Estimates, from a fitted model

Columns: ML-estimated fundamental band gap [electron-volts]; ML-estimated Debye temperature [K]; ML-estimated incompressibility [gigapascals]
Nd₀.₈₅Eu₀.₁₅ScO₃ is 3.9 508 174
EuMg2Bi1.8Sb0.2 is 0.30 200 35.2
Dy0.3Tb0.7V2BiO8 is 2.7 349 111
Sc₂CoS₄ is 1.6 373 84
Ag₀.₀₃Tl₀.₉₇BiP₂S₆ is 1.8 196 26.3
ReMgNa₂H₁₁ is 4.8 377 26.3
TbHg4As1.51Br4.49 is 2.0 132 27.1
Ge₀.₂₃TePb₀.₇₇ is 0.31 169 38.1
RbNdW₂O₆ is 0.9 393 164
cubic Cu₁₂P₀.₀₈As₃.₉₂O₁₃ (I4̄3m) is 2.3 245 57
BiTmRb₄S₅ is 2.0 180 24.8
monoclinic CdRbPO₄ (P2₁/c) is 4.7 296 46.8
cubic Sr₀.₉₂Ba₀.₀₈Cl₂ (Fm3̄m) is 7.4 236 33.8
AgHg2InTe4 is 0.19 145 38.3
Sn₂Al₂O₇ is 4.8 618 219
HgAsO₃ is 3.0 233 66
ZnNdSeO is 2.6 267 79
orthorhombic MoH₆ (Pnma) is 4.5 369 21.5
Hg2CO2I2 is 2.7 112 17.4
Zn₀.₁Ba₀.₉Li₂GeS₄ is 3.5 303 43.5
In₀.₉Sm₀.₁N is 1.3 377 132
NbHf₃KS₈O₃₁ is 2.9 318 27.6
Sr₃In₂P₄O₁₆ is 4.4 423 77
Ce3Si2Se8Cl is 2.1 222 49.7